1. YPd3 on a Ga2AsP(001) substrate: ML-r2SCAN interfacial energy per unit area (γ_int) 0.26 J/m²
2. InAl2TiO6 (P63/m): ML-r2SCAN+U estimated electronic band gap 1.36 eV